# Approximate values from a learned model (not simulated directly)

Crystal & Space group & System & Method & Energy to exchange two nearby atoms [eV] \\
\hline
Hf9Zr3Si3Sn & P-42m & Hf and Si on each other's sites, charge: 0 & ML-r2SCAN & 1.73 \\
Li7SbO6 & P-1 & lithium–antimony anti-site defect pair, charge: 0 & ML-r2SCAN & 2.77 \\
Ba3Mg3BeZn7Te14 & Pnnm & Zn and Be on each other's sites, charge: 0 & ML-r2SCAN+rVV10 & 0.05 \\
NdAgOS & P4/nmm & silver–neodymium anti-site defect pair, charge: 0 & ML-r2SCAN & 4.02 \\
CuMg2CdS4 & Pmn21 & Cu and Mg on each other's sites, charge: 0 & ML-r2SCAN & 0.09 \\
LiBaAgSiS4 & I-4 & lithium–silicon anti-site defect pair, charge: 0 & ML-r2SCAN+rVV10 & 2.33 \\
IrAs & Pnma & arsenic–iridium anti-site defect pair, charge: 0 & ML-r2SCAN & 3.26 \\
CoZr2S2(PS4)2 & P21/c & Co and Zr on each other's sites, charge: 0 & ML-r2SCAN+U & 1.80 \\